ML-r²SCAN gives PtRh2Zn5 (space group I4/mmm, #139) a predicted bandgap energy of 0.00 eV.

ML-r²SCAN+rVV10 with HSE06 band edges gives the strontium orthotitanate (001) (K2NiF4 type)–zirconium(0001) interface an n-type Schottky barrier of -0.23 eV.

ML-r²SCAN with HSE06's shift predicts that amorphous (TeO2)0.69(HfO2)0.31 (remark: a learned potential made the glass; this method failed a lab check) has a predicted Tauc gap energy E_T of 3.74 eV.

ML-HSE predicts that AuBaCrTe3(10-2) surface (space group P21/m, #11) (from the bulk band edges) has an ionization energy of 4.38 eV.